Compound  Space group  Method  Mean imaginary part of the interband dielectric function from 800 to 2500 nm
Ba3Co3Ru2  Pnma  ML-r²SCAN  25.5